Machine-learning estimates (not simulated directly)

formula & symmetry & case & theory & remark & result \\
\hline
orthorhombic Na$_{2}$TcH$_{9}$ & Cmc2$_{1}$, orthorhombic & - & ML-r2SCAN with spin–orbit coupling & - & conduction-electron spin splitting 1.1 meV \\
monoclinic Sr$_{2}$GeTe$_{2}$Se$_{2}$ & P2$_{1}$/m, monoclinic & - & ML-r2SCAN+rVV10 and r2SCAN & - & hole Fröhlich parameter α$_{h}$ 1.65 \\
CaAl2Te2Se2 & Cccm & at 300 K & ML-r2SCAN+rVV10 & - & lattice thermal conductivity 0.98 W/(m·K) \\
CdYbI4 & P2/m & - & ML-r2SCAN+rVV10 shifted to the HSE06 gap & - & RI at 589 nm 2.18 \\
tetragonal Ca$_{4}$SbAsO & I4mm, tetragonal & antimony monovacancy & ML-HSE & further charges may be stable & donor ionization energy (+/0) 0.03 eV \\
trigonal RbAl(SeO$_{3}$)$_{2}$ & P3m1, trigonal & - & ML-r2SCAN shifted to the HSE06 gap & - & long-wavelength birefringence 0.121 \\
tetragonal Pd$_{2}$PaS$_{4}$ & I4$_{1}$/a, tetragonal & - & ML-r²SCAN & - & estimated band-gap energy (incl. SOC) 0.03 eV \\
rhombohedral Au$_{6}$CoRu & R$\bar{3}$, rhombohedral & - & ML-r²SCAN & - & volume-normalised absorption cross-section of a small spherical particle in water over 400–700 nm 15.1 μm²/μm³ \\
rhombohedral Y$_{3}$Co$_{4}$Cu & R$\bar{3}$m, rhombohedral & - & ML-r²SCAN & - & longitudinal wave velocity 4.44 km s⁻¹ \\
tetragonal SnMoO$_{4}$ & I4$_{1}$md, tetragonal & - & ML-r2SCAN+U shifted to the HSE06 gap & - & index of refraction at 589 nm for light polarized perpendicular to the c-axis 1.99 \\
Ho3BO6 & Cmc21 & - & ML-r²SCAN & - & max. longitudinal piezo coefficient e 0.49 C/m² \\
triclinic YNb$_{3}$O$_{6}$ & P$\bar{1}$, triclinic & - & ML-r²SCAN & - & effective hole mass along the crystallographic c axis 1.58 mₑ \\
tetragonal Th$_{2}$PtSi$_{2}$ & P4/mbm, tetragonal & - & ML-r²SCAN & - & volume-normalised absorption cross-section of a small spherical particle in water over 400–700 nm 12.0 μm²/μm³ \\
C4H5ON2F & P-1 & - & ML-r2SCAN+rVV10 & - & linear pressure coefficient of E$_{g}$ -89 meV/GPa \\
tetragonal Ta$_{4}$FeCu$_{3}$ & I4/mmm, tetragonal & - & ML-r²SCAN & - & imaginary part of the dielectric function at 633 nm 21.7 \\
Ag(111) on WC-ended W2C(110) (ζ-Fe2N structure) & - & - & ML-r2SCAN+rVV10 & this method failed a lab check & equilibrium wetting angle θ$_{eq}$ 15 degrees \\
monoclinic NaLi$_{5}$F$_{6}$ & C2/m, monoclinic & - & ML-r²SCAN & - & bulk modulus 65 GPa \\
monoclinic RbLaSnS$_{4}$ & P2$_{1}$, monoclinic & - & ML-r2SCAN+rVV10 & - & highest Γ-point LO phonon wavenumber 390 cm-1 \\
monoclinic CoSbS$_{3}$ & C2/m, monoclinic & - & ML-HSE & - & estimated smallest direct gap 1.31 eV \\
triclinic GeNb$_{3}$O$_{3}$I$_{8}$F & P1, triclinic & - & ML-r²SCAN & - & estimated smallest direct gap 1.00 eV \\
orthorhombic Ra$_{2}$Na$_{2}$Zn$_{2}$FeF$_{13}$ & Pmc2$_{1}$, orthorhombic & - & ML-r²SCAN & - & energy separation to the next conduction band 0.02 eV \\
AlS$_{7}$Sc$_{3}$Zr & P6$_{3}$, hexagonal & - & ML-r²SCAN & - & Poisson's ratio 0.256 \\
V4Fe4Sb3Te18IO6 & P-1 & - & ML-r2SCAN+U shifted to the HSE06 gap & - & refractive index n$_{c}$ at 589 nm 3.65 \\
monoclinic Zr$_{6}$Ta$_{12}$B & C2/m, monoclinic & - & ML-r²SCAN & - & average interband ε₂ between 800 and 2500 nm 57.2 \\